Estimated by a model fitted to DFT

estimated r2SCAN+rVV10 predicts that a film of cubic YH2(110) on zircon-type HfSiO4(101) (remark: this method failed a lab check: work of separation) has a work of separation of 2.1 J/m². estimated r2SCAN+rVV10 gives an Y(0001)/Mo-terminated A15-type Mo3Si(001) stack (remark: this method has passed no lab check, and failed one on pairs that react) a work of separation of 3.1 J/m². estimated r2SCAN+rVV10 predicts that a film of cubic GeTe(100) on cubic SrS(100) has a work of separation of 0.6 J/m². estimated r2SCAN+rVV10 gives a film of tetragonal InBi(001) on orthorhombic AuSn4(001) a work of separation of 0.6 J/m². estimated r2SCAN+rVV10 predicts that a film of orthorhombic PdS2(001) on loellingite FeAs2(010) has a work of separation of 0.5 J/m². estimated r2SCAN+rVV10 gives a film of tetragonal Ba4Sb2O(001) on cubic Cs2PtCl6(100) a work of separation of 0.3 J/m². estimated r2SCAN+rVV10 predicts that a film of orthorhombic SrSn(001) on tetragonal TlInTe2(211) (remark: this method failed a lab check: work of separation) has a work of separation of 0.8 J/m². estimated r2SCAN+rVV10 gives Pm-3m NbIr3(111) on Fm-3m Ir(111) a work of separation of 6.1 J/m². estimated r2SCAN+rVV10 gives a film of zircon GdVO4(100) on monoclinic V2O5(001) a work of separation of 0.7 J/m². estimated r2SCAN+rVV10 gives a film of trigonal HfTe2(0001) on monoclinic TaAs2(10-1) a work of separation of 0.3 J/m². estimated r2SCAN+rVV10 predicts that a film of pyrochlore Bi2Ru2O7(111) on monoclinic Co2Al9(101) has a work of separation of 3.2 J/m². estimated r2SCAN+rVV10 gives a film of hexagonal YSF(0001) on tetragonal CuGaSe2(110) a work of separation of 0.3 J/m². estimated r2SCAN+rVV10 gives a film of tetragonal TaP(101) on tetragonal ZrH2(101) a work of separation of 2.7 J/m². estimated r2SCAN+rVV10 predicts that a film of tetragonal Ta3B2(111) on cubic Laves phase LuIr2(111) has a work of separation of 5.4 J/m². estimated r2SCAN+rVV10 gives a film of hexagonal MoP(10-11) on β-TeO3(0001) (remark: this method failed a lab check: work of separation) a work of separation of 4.6 J/m². estimated r2SCAN+rVV10 predicts that a film of cubic HfRu(111) on cubic Co2MnSi(111) has a work of separation of 4.4 J/m². estimated r2SCAN+rVV10 gives a film of body-centered cubic Mo(110) on hexagonal Pt2B(0001) a work of separation of 5 J/m². estimated r2SCAN+rVV10 predicts that a film of TiSi2(010) [Cmcm] on scheelite-type CaWO4(112) (remark: this method failed a lab check: work of separation) has a work of separation of 1.5 J/m². estimated r2SCAN+rVV10 predicts that a film of monoclinic TaTe2(20-1) on Cu3Au-type VIr3(100) has a work of separation of 2 J/m². estimated r2SCAN+rVV10 predicts that a film of cubic ScPt3(110) on orthorhombic AuSn4(110) has a work of separation of 3.1 J/m². estimated r2SCAN+rVV10 predicts that F-43m AlAs(110) on P4/nmm AgLaOS(001) has a work of separation of 1 J/m². estimated r2SCAN+rVV10 gives a film of monoclinic AlNbO4(20-1) on trigonal Hf2N2S(01-11) a work of separation of 1.2 J/m². estimated r2SCAN+rVV10 predicts that a film of L12 NbRh3(100) on tetragonal Pt2Si(112) has a work of separation of 4.4 J/m². estimated r2SCAN+rVV10 gives F-43m GaAs(110) on Pn-3m Ag2O(110) a work of separation of 1.6 J/m². estimated r2SCAN+rVV10 gives a film of body-centered cubic Mo(110) on hexagonal CrSi2(10-10) (remark: this method failed a lab check: work of separation) a work of separation of 4.7 J/m². estimated r2SCAN+rVV10 predicts that a film of tetragonal Sr4As2O(001) on orthorhombic Sr2SnS4(010) has a work of separation of 0.9 J/m². estimated r2SCAN+rVV10 gives a film of hexagonal MnAs(10-10) on tetragonal Cs2HgO2(001) (remark: this method failed a lab check: work of separation) a work of separation of 0.3 J/m². estimated r2SCAN+rVV10 gives a Ta(110)/W-terminated CuAl2-type W2B(001) stack (remark: this method has passed no lab check, and failed one on pairs that react) a work of separation of 6.1 J/m². estimated r2SCAN+rVV10 predicts that a film of face-centered cubic Al(110) on cubic YB6(111) has a work of separation of 1.3 J/m². estimated r2SCAN+rVV10 predicts that a film of orthorhombic PtSi(100) on A15 W(111) has a work of separation of 5.4 J/m². estimated r2SCAN+rVV10 gives Hf(0001) on LaPO4(001) (monazite structure) (remark: this method failed a lab check: a work of adhesion's change between two substrates) a work of separation of 1.4 J/m². estimated r2SCAN+rVV10 gives a film of rhombohedral CuInO2(01-12) on cubic CdS(110) a work of separation of 1.1 J/m².